Estimated by a model fitted to DFT

Within estimated r²SCAN+rVV10, rhombohedral Bi(0001) on a cubic Co2MnSi(111) substrate is found to have a work of separation of 1.96 J/m².